Approximate values from a learned model

Q: What does ML-HSE06 give for a substitutional arsenic impurity at the sulfur site (As_S) in Ca5 S4 Se1 (C2/m) (remark: further charges may be stable)?
A: The ε(0/-) − Ev is 1.3 eV.